Estimates for ideal, clean interfaces

We ran ML-estimated r²SCAN+rVV10 on Im-3m Na(100) on P-3m1 Ni2In3(10-10) and found that its work of separation per unit area is 1.39 J m-2.
When P63/mmc Ti(0001) on I4/mcm Ba3SiO5(110) is calculated with ML-estimated r²SCAN+rVV10 (remark: this method failed a lab check: work of separation), the work of separation per unit area is 2.01 J m-2.
We ran ML-estimated r²SCAN+rVV10 on Pnma Ni2Ge(100) on Pnma K2SO4(001) (remark: this method failed a lab check: work of separation) and found that its work of separation per unit area is 0.64 J m-2.
When Fm-3m Pt(100) on P6_3mc PbI2(0001) [4H polytype] is calculated with ML-estimated r²SCAN+rVV10 (remark: this method failed a lab check: work of separation), the work of separation per unit area is 0.91 J m-2.
When P4/mmm FeNi(101) on Cmcm HfSi2(010) is calculated with ML-estimated r²SCAN+rVV10, the work of separation per unit area is 4.19 J m-2.
We ran ML-estimated r²SCAN+rVV10 on R-3c Ni3C(11-23) on Pnma Co2Si(100) and found that its work of separation per unit area is 4.28 J m-2.
We ran ML-estimated r²SCAN+rVV10 on Fd-3m PrMg2(100) on Fm-3m GdSb(100) and found that its work of separation per unit area is 2.01 J m-2.
When Pm-3m MgPd(100) on P4/mmm TaRu(111) is calculated with ML-estimated r²SCAN+rVV10, the work of separation per unit area is 3.92 J m-2.
We ran ML-estimated r²SCAN+rVV10 on P21212 Pd7Se4(010) on P-3m1 Mg3Sb2(10-11) (remark: this method failed a lab check: work of separation) and found that its work of separation per unit area is 1.72 J m-2.
We ran ML-estimated r²SCAN+rVV10 on F-43m ZnTe(110) on Fm-3m Cs2GeF6(111) and found that its work of separation per unit area is 0.15 J m-2.
We ran ML-estimated r²SCAN+rVV10 on P6_3/m Nb3S4(10-10) on R3m InSe(0001) (remark: this method failed a lab check: work of separation) and found that its work of separation per unit area is 0.74 J m-2.
We ran ML-estimated r²SCAN+rVV10 on Pm-3m YB6(110) on P6_3/mmc PtSb(10-10) and found that its work of separation per unit area is 1.93 J m-2.
When P6_3/mmc Co(0001) on R-3m Bi2Te3(0001) is calculated with ML-estimated r²SCAN+rVV10 (remark: this method failed a lab check: work of separation), the work of separation per unit area is 1.21 J m-2.
We ran ML-estimated r²SCAN+rVV10 on I4/mmm Hf3Te2(001) on Fm-3m NaF(100) (remark: this method failed a lab check: work of separation) and found that its work of separation per unit area is 0.22 J m-2.
We ran ML-estimated r²SCAN+rVV10 on P63/mmc PtSb(10-11) on R-3m RbHoSe2(11-20) (remark: this method failed a lab check: work of separation) and found that its work of separation per unit area is 1.05 J m-2.
We ran ML-estimated r²SCAN+rVV10 on Fm-3m MgSe(100) on R-3m NaYS2(10-14) and found that its work of separation per unit area is 1.16 J m-2.
We ran ML-estimated r²SCAN+rVV10 on P-3m1 ZrTe2(0001) on I4_1/a HfGeO4(001) (remark: this method failed a lab check: work of separation) and found that its work of separation per unit area is 0.27 J m-2.
We ran ML-estimated r²SCAN+rVV10 on the Mo(110)/BaO-terminated BaZrO3(001) interface (remark: this method failed a lab check: a work of adhesion's change between two substrates) and found that its interface separation energy is 0.86 J m-2.
We ran ML-estimated r²SCAN+rVV10 on I4/mmm NbGa3(001) on P2_1/m ZrSe3(001) (remark: this method failed a lab check: work of separation) and found that its work of separation per unit area is 1.27 J m-2.
When Cmcm Pd3Te2(110) on Fdd2 PtF4(110) is calculated with ML-estimated r²SCAN+rVV10 (remark: this method failed a lab check: work of separation), the work of separation per unit area is 1.4 J m-2.
When P-3m1 Ta2C(01-11) on P4/mmm NbRu(101) is calculated with ML-estimated r²SCAN+rVV10, the work of separation per unit area is 4.44 J m-2.
We ran ML-estimated r²SCAN+rVV10 on P6/mmm VB2(10-12) on Fm-3m Ag(100) and found that its work of separation per unit area is 2.76 J m-2.
We ran ML-estimated r²SCAN+rVV10 on P4_12_12 SiO2(100) on F-43m AlSb(110) and found that its work of separation per unit area is 1.76 J m-2.
When I4/mcm W5Si3(100) on R-3m KHoS2(0001) is calculated with ML-estimated r²SCAN+rVV10 (remark: this method failed a lab check: work of separation), the work of separation per unit area is 0.4 J m-2.
We ran ML-estimated r²SCAN+rVV10 on P4_2/mnm CoGa3(100) on Pbcn Rh2S3(100) (remark: this method failed a lab check: work of separation) and found that its work of separation per unit area is 1.98 J m-2.
We ran ML-estimated r²SCAN+rVV10 on Pm-3m NiAl(110) on Pnma Ni2Si(001) and found that its work of separation per unit area is 3.25 J m-2.
We ran ML-estimated r²SCAN+rVV10 on Pa-3 PdAs2(100) on R-3m KLaS2(10-14) (remark: this method failed a lab check: work of separation) and found that its work of separation per unit area is 0.65 J m-2.
When the Rh(111)/WB(110) interface is calculated with ML-estimated r²SCAN+rVV10 (remark: this method has passed no lab check, and failed one on pairs that react), the interface separation energy is 4.67 J m-2.
When Pm-3m TiRu(110) on Cmcm ZrSi(111) is calculated with ML-estimated r²SCAN+rVV10, the work of separation per unit area is 3.7 J m-2.
When Pmc2_1 ScAlN2(110) [wurtzite (10-10)] on Fm-3m Mg2Sn(110) is calculated with ML-estimated r²SCAN+rVV10, the work of separation per unit area is 2.07 J m-2.
When P42/mnm MoO2(101) on P63/mmc Nb2GaC(0001) is calculated with ML-estimated r²SCAN+rVV10, the work of separation per unit area is 4.08 J m-2.
We ran ML-estimated r²SCAN+rVV10 on I4_1md NbAs(103) on Fd-3m ZrW2(110) and found that its work of separation per unit area is 3.71 J m-2.